{"formula": "MgPd₁₄Bi", "sg": "P4/mmm, no. 123", "xc": "ML-r2SCAN", "interband ε2 (5 eV)": 5.39}
{"formula": "Mn₂Zn₃Pd₅Rh", "sg": "C2/m, no. 12", "xc": "ML-r2SCAN", "interband ε2 (5 eV)": 6.07}
{"formula": "MgAl₃Ga₃", "sg": "R3̄, no. 148", "xc": "ML-r2SCAN", "interband ε2 (5 eV)": 1.24}
{"formula": "Pd₂Li₂Zn₃", "sg": "P1̄, no. 2", "xc": "ML-r2SCAN", "interband ε2 (5 eV)": 5.03}
{"formula": "Ca2NiIrIn4", "sg": "Amm2", "xc": "ML-r2SCAN", "interband ε2 (5 eV)": 5.60}
{"formula": "Y₂Mg₆ScGa₂Ge", "sg": "P6̄m2, no. 187", "xc": "ML-r2SCAN", "interband ε2 (5 eV)": 6.60}
{"formula": "YPtSn₂", "sg": "Cmcm, no. 63", "xc": "ML-r2SCAN", "interband ε2 (5 eV)": 8.39}
{"formula": "TiNiRuZn", "sg": "I4̄m2, no. 119", "xc": "ML-r2SCAN", "interband ε2 (5 eV)": 8.48}